Estimated by a model fitted to DFT

zinc-blende ZnS, N–vacancy pair moving on the S sublattice, net charge 0 by surrogate r2SCAN => migration barrier 2.43 eV
bixbyite Y2O3, Si_i diffusion, doubly negative by ML-predicted HSE06 => migration barrier 1.58 eV
α-SnO (P4/nmm, no. 129), Br at the O position neighboring Be at the Sn position by ML-predicted HSE06 => pair binding energy (energy cost of separating the pair) for Be_Sn× + Br_O• ⇌ (Be_Sn-Br_O)• 0.62 eV
α-Al2O3 (R-3c), interstitial Be next to interstitial O by ML-estimated HSE06 => pair binding energy (energy cost of separating the pair) for neutral pair from neutral constituents 6.22 eV